Surrogate-model predictions

Fm3̄m TiN(100)/R3m Sb₂TeSe₂(0001) was studied in ML-predicted r2SCAN+rVV10 (remark: this method failed a lab check: work of separation), where its interfacial work of separation equals 0.58 J/m2.
Within ML-predicted r2SCAN+rVV10, Fddd Ag₂SO₄(001)/Pnnm OsP₂(010) is found to have an interfacial work of separation of 1.58 J/m2.
P4/mmm TiAl(110)/Cmcm LaRh(001) was studied in ML-predicted r2SCAN+rVV10, where its interfacial work of separation equals 2.66 J/m2.
P3₁21 GeO₂(101̄1)/F4̄3m BN(110) was studied in ML-predicted r2SCAN+rVV10, where its interfacial work of separation equals 1.53 J/m2.
Fm-3m Ca(111) on P63/mmc InGaO3(10-12) was studied in ML-predicted r2SCAN+rVV10 (remark: this method failed a lab check: work of separation), where its interfacial work of separation equals 3.33 J/m2.
P4/mmm PdHg(101) on P63mc AlN(11-20) was studied in ML-predicted r2SCAN+rVV10 (remark: this method failed a lab check: work of separation), where its interfacial work of separation equals 1.27 J/m2.
Within ML-predicted r2SCAN+rVV10, P6₃/mmc Mg(0001)/Fd3̄m YPt₂(111) is found to have an interfacial work of separation of 3 J/m2.
Within ML-predicted r2SCAN+rVV10, Pnma PdSi(011)/I4₁/amd Sn(101) is found to have an interfacial work of separation of 1.59 J/m2.
Within ML-predicted r2SCAN+rVV10, I4/mmm Y2BiO2(103) on C2/c MgGeO3(110) (remark: this method failed a lab check: work of separation) is found to have an interfacial work of separation of 1.32 J/m2.
C2/m CuAl(112̄)/P6₃/mmc NbSe₂(0001) was studied in ML-predicted r2SCAN+rVV10, where its interfacial work of separation equals 1.25 J/m2.
P6₃/mmc Ti₂GaC(101̄0)/Pnma PtSi(101) was studied in ML-predicted r2SCAN+rVV10, where its interfacial work of separation equals 2.12 J/m2.
Cr(110) on MgWO4(010) (wolframite structure) was studied in ML-predicted r2SCAN+rVV10 (remark: this method failed a lab check: a work of adhesion's change between two substrates), where its interfacial work of separation equals 1.47 J/m2.
Within ML-predicted r2SCAN+rVV10, I4̄2d AgInSe₂(101)/I4/mmm Ca₂ZnN₂(001) is found to have an interfacial work of separation of 0.54 J/m2.
Within ML-predicted r2SCAN+rVV10, Fd3̄m LiZn(100)/Fm3̄m NaF(100) (remark: this method failed a lab check: work of separation) is found to have an interfacial work of separation of 0.44 J/m2.
Within ML-predicted r2SCAN+rVV10, R3̄m Pt₂Te₃(0001)/Pbcn W₂C(101) is found to have an interfacial work of separation of 2.13 J/m2.
P6/mmm AlB2(0001) on Pm-3m MgPd(111) was studied in ML-predicted r2SCAN+rVV10, where its interfacial work of separation equals 3 J/m2.
P3₁21 BiPO₄(101̄0)/R3̄c AlF₃(101̄4) was studied in ML-predicted r2SCAN+rVV10, where its interfacial work of separation equals 1.1 J/m2.
Within ML-predicted r2SCAN+rVV10, P6₃/mmc Zr(0001)/P6/mmm TiB₂(101̄1) is found to have an interfacial work of separation of 4.48 J/m2.
Pbam Ru5Si3(110) on Fm-3m ScAs(100) was studied in ML-predicted r2SCAN+rVV10, where its interfacial work of separation equals 2.92 J/m2.
Pm3̄n Nb₃Te(100)/Fm3̄m NaF(100) was studied in ML-predicted r2SCAN+rVV10 (remark: this method failed a lab check: work of separation), where its interfacial work of separation equals 0.62 J/m2.
Fm3̄m Ag(111)/I4̄2m Cu₂CdSnTe₄(101) was studied in ML-predicted r2SCAN+rVV10 (remark: this method failed a lab check: work of separation), where its interfacial work of separation equals 1.24 J/m2.
Within ML-predicted r2SCAN+rVV10, P4/mbm Mo3B2(110) on P4/mmm FePt(101) is found to have an interfacial work of separation of 4.81 J/m2.
Within ML-predicted r2SCAN+rVV10, P6₃/mmc AlTi₄N₃(0001)/Fd3̄m LaRh₂(111) is found to have an interfacial work of separation of 3.15 J/m2.
Within ML-predicted r2SCAN+rVV10, I4/mmm TiH₂(101)/Pnma YScO₃(110) (remark: this method failed a lab check: work of separation) is found to have an interfacial work of separation of 1.35 J/m2.